| Crystal | Theory | GB segregation free energy [eV] |
|---|---|---|
| Be-doped Ti at 900 K | ML-r2SCAN meta-GGA | -0.4 |